Surrogate-model predictions

| crystal | system | theory | binding energy (positive if they attract) (between neutral defects) [eV] |
|---|---|---|---|
| c-Si | complex formed by a substitutional As dopant and an interstitial Be atom | ML-estimated HSE06 | 0.29 |